Rough figures, taken from calculations and perturbed at random.

Within approximate r²SCAN, the most negative segregation energy for O-doped Al at 850 K comes to -0.5 eV.
The approximate r²SCAN functional places the most negative segregation energy for Na-doped Ti at 800 K at -0.20 eV.
The most negative segregation energy obtained with approximate r²SCAN for Re-doped Ru at 800 K is -0.25 eV.
We consider As-doped Cu at 800 K, for which the approximate r²SCAN most negative segregation energy is about -1.2 eV.
Note that the approximate r²SCAN most negative segregation energy for Te-doped Mo at 500 K is about -2.02 eV.
With approximate r²SCAN, the most negative segregation energy for Hf-doped Pt at 550 K is -0.15 eV.
For vanadium-doped Ag at 600 K, approximate r²SCAN gives the most negative segregation energy as about -0.1 eV.
Density functional theory with approximate r²SCAN puts the most negative segregation energy for Cu-doped Ti at 450 K at -0.34 eV.
The short answer is that the approximate r²SCAN most negative segregation energy for Ca in Ru at 600 K is -1.9 eV.
The approximate r²SCAN functional places the most negative segregation energy for I-doped Ag at 850 K at -0.74 eV.
When Zr-doped Ru at 850 K is treated with approximate r²SCAN, the most negative segregation energy is -1.1 eV.
If approximate r²SCAN is used for La-doped Ta at 650 K, the resulting most negative segregation energy is -1.88 eV.
The entry for Pb-doped Mo at 650 K records the approximate r²SCAN most negative segregation energy as -1.90 eV.
